Li2SrSnS4 (I-42m), (100) surface; ML-r2SCAN meta-GGA; E_vac − E_VBM: 6.81 eV
BaGeTe3 (10-1) surface (C2/m); ML-r2SCAN meta-GGA; E_vac − E_VBM: 4.91 eV
Rb2PtF6 (P-3m1), (0001) surface; ML-r2SCAN meta-GGA; E_vac − E_VBM: 6.33 eV
Zr3SeCl7 (11-22) surface (P3m1); ML-r²SCAN+rVV10; E_vac − E_VBM: 4.82 eV
Mg5Se4(Se2) (C2/m), (30-1) slab; ML-r2SCAN meta-GGA; E_vac − E_VBM: 5.48 eV
Bi6RuH12 (1-10) surface (P-1); ML-r2SCAN meta-GGA; E_vac − E_VBM: 4.27 eV
In2O2F3 (C2/c), (100) surface; ML-r2SCAN meta-GGA; E_vac − E_VBM: 7.46 eV
BeZnBiI (001) surface (Pmma); ML-r²SCAN+rVV10; E_vac − E_VBM: 4.77 eV